These notes report only estimates from a machine-learned model of what the named methods would give, not calculations or measurements. Some random noise has been added.

For the In/Si(110) interface with one iron atom in an interstitial position (remark: an idealized interface), the ML-r2SCAN meta-GGA interface segregation energy (referenced to the dopant inside the semiconductor, negative if the best interface site attracts it) is -1.4 eV.
The predicted best-site segregation energy (interface minus semiconductor interior) for substitutional germanium on the Si site at the junction of GdSi and Si(110) (remark: an idealized interface), using ML-r2SCAN meta-GGA, is about 0.2 eV.
With ML-r2SCAN meta-GGA, the best-site segregation energy (interface minus semiconductor interior) for the Ru (hcp)/Ge(110) heterointerface hosting a single zirconium interstitial (remark: an idealized interface) is about -2.7 eV.
Evaluating the segregation energy (minimum dopant energy over interface sites minus its energy within the semiconductor) for the HfN/SiGe(110) heterointerface hosting the Fe_i defect (remark: an idealized interface) with ML-r2SCAN meta-GGA gives about -2.2 eV.
Checked the ML-r2SCAN meta-GGA interface segregation energy (lowest-energy interface site minus semiconductor bulk site) for the In (body-centred tetragonal)/Si(110) interface with a single ruthenium interstitial (remark: an idealized interface) and got -1.56 eV.
Using ML-r2SCAN meta-GGA, we find that the segregation energy for phosphorus substituting for Ge at the interface of amorphous La0.6Al0.4O1.5 on Ge(001) (remark: an idealized interface; a learned potential made the glass) is about -1.65 eV.
Our ML-r2SCAN meta-GGA estimate of the minimum segregation energy (interface minus semiconductor interior, at the most favourable site) for interstitial zinc at the interface between Ti3Sb and Si(001) (remark: an idealized interface) is -1.6 eV.
